According to ML-DFT (r2SCAN), MgLaGa$_{3}$O$_{7}$ in P$\bar{6}$m2, #187 has a hole polaron binding energy of 321 meV. At the ML-DFT (r2SCAN) level, copper(I) tetrathiomolybdate in Fddd, #70 shows a hole polaron binding energy of 8.1 meV. According to ML-r2SCAN+rVV10 and r2SCAN, Sr$_{6}$O$_{5}$Se in C2/m, #12 has a hole polaron binding energy of 215 meV. At the ML-DFT (r2SCAN) level, BiAl2N3 in Cc shows a hole polaron binding energy of 102 meV. According to ML-r2SCAN+rVV10 and r2SCAN, LaSn$_{4}$BiSe$_{6}$S$_{5}$ in P6$_{3}$, #173 has a hole polaron binding energy of 45 meV. According to ML-DFT (r2SCAN), Ba$_{3}$Y$_{3}$InO$_{9}$ in P4/mbm, #127 has a hole polaron binding energy of 247 meV. At the ML-DFT (r2SCAN) level, KGd$_{4}$Al$_{2}$SbO$_{12}$ in P2$_{1}$, #4 shows a hole polaron binding energy of 385 meV. According to ML-r2SCAN+rVV10 and r2SCAN, K$_{2}$NaBSb$_{2}$ in C2/m, #12 has a hole polaron binding energy of 46 meV. According to ML-r2SCAN+rVV10 and r2SCAN, Ba5PdSe4 in I4/mmm has a hole polaron binding energy of 35 meV. At the ML-DFT (r2SCAN) level, CsTaO3 in R3c shows a hole polaron binding energy of 340 meV. According to ML-DFT (r2SCAN), SrYO2I in Cmcm has a hole polaron binding energy of 168 meV. At the ML-DFT (r2SCAN) level, MgBe$_{13}$Te$_{14}$ in P3, #143 shows a hole polaron binding energy of 21.2 meV. According to ML-DFT (r2SCAN), Sr3Y2O6 in I4/mmm has a hole polaron binding energy of 272 meV. At the ML-r2SCAN+rVV10 and r2SCAN level, MgCd$_{2}$Te$_{3}$ in Imm2, #44 shows a hole polaron binding energy of 19.8 meV. According to ML-r2SCAN+rVV10 and r2SCAN, BaHoAgTe3 in Cmcm has a hole polaron binding energy of 18.7 meV. At the ML-DFT (r2SCAN) level, BaGeN$_{2}$ in Cmce, #64 shows a hole polaron binding energy of 128 meV. According to ML-r2SCAN+rVV10 and r2SCAN, Ba$_{3}$Sr$_{21}$S$_{16}$O$_{8}$ in P$\bar{3}$, #147 has a hole polaron binding energy of 176 meV. According to ML-r2SCAN+rVV10 and r2SCAN, CaGa$_{2}$Te$_{4}$ in I$\bar{4}$, #82 has a hole polaron binding energy of 21.6 meV. According to ML-r2SCAN+rVV10 and r2SCAN, RbDySiS$_{4}$ in P2$_{1}$2$_{1}$2$_{1}$, #19 has a hole polaron binding energy of 110 meV. According to ML-DFT (r2SCAN), Ac2LaTaO7 in Cm has a hole polaron binding energy of 299 meV. According to ML-r2SCAN+rVV10 and r2SCAN, Y$_{2}$Sc$_{3}$BiTe$_{9}$ in P$\bar{3}$m1, #164 has a hole polaron binding energy of 18.8 meV. According to ML-r2SCAN+rVV10 and r2SCAN, Be2InSiAgS5 in P1 has a hole polaron binding energy of 52 meV. At the ML-r2SCAN+rVV10 and r2SCAN level, Fr$_{6}$Na$_{9}$Fe$_{3}$Sb$_{6}$As$_{2}$ in P2$_{1}$, #4 shows a hole polaron binding energy of 34 meV. According to ML-r2SCAN+rVV10 and r2SCAN, DyTlTe$_{2}$ in P$\bar{4}$2$_{1}$m, #113 has a hole polaron binding energy of 13.5 meV. At the ML-r2SCAN+rVV10 and r2SCAN level, Rb$_{3}$Bi$_{2}$Cl$_{9}$ in P$\bar{3}$m1, #164 shows a hole polaron binding energy of 135 meV. At the ML-r2SCAN+rVV10 and r2SCAN level, Ca$_{4}$TeS$_{3}$ in Cmmm, #65 shows a hole polaron binding energy of 68 meV. According to ML-DFT (r2SCAN), Ca$_{4}$Be$_{2}$Al$_{2}$GaP$_{3}$N$_{12}$ in P$\bar{1}$, #2 has a hole polaron binding energy of 213 meV. At the ML-r2SCAN+rVV10 and r2SCAN level, Hg2HfO4 in C2/c shows a hole polaron binding energy of 147 meV. According to ML-DFT (r2SCAN), BaDy2PdO5 in P4/mbm has a hole polaron binding energy of 241 meV. At the ML-DFT (r2SCAN) level, CoSiPd$_{2}$O$_{5}$ in Fddd, #70 shows a hole polaron binding energy of 99 meV. At the ML-r2SCAN+rVV10 and r2SCAN level, LuScTe3 in R3m shows a hole polaron binding energy of 17.5 meV. According to ML-DFT (r2SCAN), Ra$_{2}$Sr$_{6}$Ti$_{5}$PtO$_{20}$ in P2/m, #10 has a hole polaron binding energy of 303 meV.